Output of a DFT surrogate for materials that may not exist (not simulated directly):

Crystal, Space group, Case, Theory, Remark, Result
BiCd₂AgSe₄, #194, -, ML-r2SCAN, -, high-frequency dielectric constant ε∞ (r2SCAN) 12.9
DyTc₂P₃Pd(1̄21) slab, #2, -, ML-r2SCAN, -, surface energy 1.30 J m⁻²
Ag2CdGeS4, I-42m, -, ML-r2SCAN+rVV10, -, "average lattice thermal conductivity κL at 300 K without isotope scattering (Boltzmann transport equation, r2SCAN) 0.66 W/m·K"
a-(SiO₂)₀.₇₄₃(Y₂O₃)₀.₀₉₃(CaO)₀.₁₆₄, -, -, ML-r2SCAN+rVV10, a learned potential made the glass, per-atom formation energy -3.19 eV per atom
AgHoS₂, #109, -, ML-GW (G0W0 from r2SCAN), 4f levels left out, predicted band-gap energy 2.07 eV
RbGeO₃Cl(100) slab, #11, from the bulk band edges, ML-r2SCAN, -, E_vac − E_VBM 6.36 eV
Ta₈₆Zr₁₄ metallic glass, -, -, ML-r2SCAN, a learned potential made the glass, density (d) 14.49 g/cm3
a-Hf₀.₈Ti₀.₂O₀.₉₇₉N₀.₆₈, -, -, ML-r2SCAN with HSE06's shift, a learned potential made the glass; this method failed a lab check, predicted Tauc optical gap 3.16 eV
film of cubic SrZrO₃(110) on Ti₃AlC₂(0001), -, -, ML-r2SCAN+rVV10, this method failed a lab check, work of interfacial separation 2.80 J m⁻²
Mn₅Na₂Si₅O₁₆, #1, -, ML-r2SCAN+U, -, bulk modulus B0 77 GPa
a-(SiO₂)₀.₉₄₇(Sc₂O₃)₀.₀₅₃, -, -, ML-HSE06, a learned potential made the glass, predicted band gap Eg including band-tail states 6.09 eV
a-(B₂O₃)₀.₅₉(La₂O₃)₀.₂₉(Ta₂O₅)₀.₁₂, -, -, ML-r2SCAN, a learned potential made the glass, static k value 11.7